Predictions of a model fitted to DFT for possibly hypothetical materials (not first-principles results).

amorphous Al49Sc27Zr24 oxide; ML-r²SCAN (remark: a learned potential made the glass); static dielectric constant 15.2
IrSi2 [P-3m1], (01-12) surface; ML-RPBE; RPBE adsorption energy of O -0.59 eV
(1 1 2) tetragonal Li3Sn2 surface [P4/nmm]; ML-GGA-PBEsol; E_vac − EF 3.64 eV
hexagonal V2AlC(0001)/hexagonal Al5C3N(0001); ML-r2SCAN+rVV10 (remark: this method failed a lab check); W_sep 2.35 J m⁻²
triclinic HoSbO4 [P-1]; ML-r²SCAN (remark: without LO-TO splitting); maximum zone-center phonon frequency (no LO-TO splitting) 776 cm-1
(11-20) rhombohedral Os20Fe2Ta15Li3 surface [R3m]; an ML model of the study of adsorption in HSE06 (starting from r2SCAN's structures); adsorption energy E_ads of CO calculated with the HSE06 hybrid functional -2.62 eV
(10-14) rhombohedral Nb4SnRa6O18 surface [R-3m], from the bulk band edges; ML-r²SCAN; valence band maximum below the vacuum level 4.91 eV
monoclinic AuPd2F6 [C2/m]; ML-r²SCAN; optical dielectric constant 4.90